According to ML-DFT-r2SCAN, a W₃La gate electrode on HfO₂, with 2 O/nm² at the interface (remark: a learned potential made the glass; this method failed a lab check) has an effective work function of 3.4 eV.
According to ML-DFT-r2SCAN, a crystalline TiTa gate electrode on HfO₂ (remark: a learned potential made the glass; this method failed a lab check) has an effective work function of 3.7 eV.
According to ML-DFT-r2SCAN, a W₃V gate electrode on ZrO₂ (remark: a learned potential made the glass; this method failed a lab check) has an effective work function of 4.0 eV.
According to ML-DFT-r2SCAN, a SrSi gate electrode on HfO₂ (remark: a learned potential made the glass; this method failed a lab check) has an effective work function of 3.3 eV.
At the ML-DFT-r2SCAN level, a crystalline WAlC₂ gate electrode on SiO₂ (remark: a learned potential made the glass; this method failed a lab check) shows an effective work function of 4.1 eV.
At the ML-DFT-r2SCAN level, largely disordered Zr3Ca on amorphous HfO2 (remark: a learned potential made the glass; this method failed a lab check) shows an effective work function of 3.4 eV.
At the ML-DFT-r2SCAN level, a Tc gate electrode on Al₂O₃ (remark: a learned potential made the glass; this method failed a lab check) shows an effective work function of 4.2 eV.
At the ML-DFT-r2SCAN level, a MnZr gate electrode on ZrO₂ (remark: a learned potential made the glass; this method failed a lab check) shows an effective work function of 3.7 eV.
According to ML-DFT-r2SCAN, WSn on amorphous Al2O3 (remark: a learned potential made the glass; this method failed a lab check) has an effective work function of 4.5 eV.
According to ML-DFT-r2SCAN, a crystalline Mg gate electrode on Al₂O₃, with 4.5 O/nm² at the interface (remark: a learned potential made the glass; this method failed a lab check) has an effective work function of 3.1 eV.
According to ML-DFT-r2SCAN, a crystalline Nb₃Ru gate electrode on Al₂O₃, with 4.5 O/nm² at the interface (remark: a learned potential made the glass; this method failed a lab check) has an effective work function of 4.3 eV.
At the ML-DFT-r2SCAN level, a crystalline TiN gate electrode on HfSiO₄ (remark: a learned potential made the glass; this method failed a lab check) shows an effective work function of 3.9 eV.
At the ML-DFT-r2SCAN level, a crystalline Zr₃TiN₄ gate electrode on ZrO₂, with 2 O/nm² at the interface (remark: a learned potential made the glass; this method failed a lab check) shows an effective work function of 3.7 eV.
At the ML-DFT-r2SCAN level, a Tc₃Ru gate electrode on Al₂O₃ (remark: a learned potential made the glass; this method failed a lab check) shows an effective work function of 4.3 eV.
According to ML-DFT-r2SCAN, crystalline Mo3HfC4 on amorphous HfSiO4 (remark: a learned potential made the glass; this method failed a lab check) has an effective work function of 4.5 eV.
At the ML-DFT-r2SCAN level, Ta3Bi on amorphous Al2O3 (remark: a learned potential made the glass; this method failed a lab check) shows an effective work function of 4.3 eV.
At the ML-DFT-r2SCAN level, Al3Re on amorphous SiO2 (remark: a learned potential made the glass; this method failed a lab check) shows an effective work function of 3.9 eV.
At the ML-DFT-r2SCAN level, a Ru₃Cu gate electrode on Al₂O₃ (remark: a learned potential made the glass; this method failed a lab check) shows an effective work function of 4.4 eV.
According to ML-DFT-r2SCAN, crystalline PbAl on amorphous Al2O3 (remark: a learned potential made the glass; this method failed a lab check) has an effective work function of 3.8 eV.
At the ML-DFT-r2SCAN level, largely disordered CaCd on amorphous SiO2 (remark: a learned potential made the glass; this method failed a lab check) shows an effective work function of 3.0 eV.
At the ML-DFT-r2SCAN level, a largely disordered Sc₃V gate electrode on HfO₂ (remark: a learned potential made the glass; this method failed a lab check) shows an effective work function of 3.4 eV.
According to ML-DFT-r2SCAN, In3Tl on amorphous HfO2 (remark: a learned potential made the glass; this method failed a lab check) has an effective work function of 3.9 eV.
According to ML-DFT-r2SCAN, crystalline W3V on amorphous ZrO2 with 2 O/nm² between them (remark: a learned potential made the glass; this method failed a lab check) has an effective work function of 4.0 eV.
According to ML-DFT-r2SCAN, Zn3Nb on amorphous HfO2 (remark: a learned potential made the glass; this method failed a lab check) has an effective work function of 3.8 eV.
At the ML-DFT-r2SCAN level, GaOs on amorphous HfO2 (remark: a learned potential made the glass; this method failed a lab check) shows an effective work function of 3.9 eV.
At the ML-DFT-r2SCAN level, VIr on amorphous SiO2 (remark: a learned potential made the glass; this method failed a lab check) shows an effective work function of 4.3 eV.
According to ML-DFT-r2SCAN, a CoHf gate electrode on HfO₂, with 4.5 O/nm² at the interface (remark: a learned potential made the glass; this method failed a lab check) has an effective work function of 3.7 eV.
According to ML-DFT-r2SCAN, a Ru₃Mo gate electrode on SiO₂ (remark: a learned potential made the glass; this method failed a lab check) has an effective work function of 4.3 eV.
According to ML-DFT-r2SCAN, a LaZr gate electrode on Al₂O₃ (remark: a learned potential made the glass; this method failed a lab check) has an effective work function of 3.4 eV.
At the ML-DFT-r2SCAN level, a crystalline IrN gate electrode on Al₂O₃ (remark: a learned potential made the glass; this method failed a lab check) shows an effective work function of 4.9 eV.
At the ML-DFT-r2SCAN level, a Ti₃Mg gate electrode on HfSiO₄, with 2 O/nm² at the interface (remark: a learned potential made the glass; this method failed a lab check) shows an effective work function of 3.8 eV.
At the ML-DFT-r2SCAN level, an Al₃Ca gate electrode on ZrO₂ (remark: a learned potential made the glass; this method failed a lab check) shows an effective work function of 3.6 eV.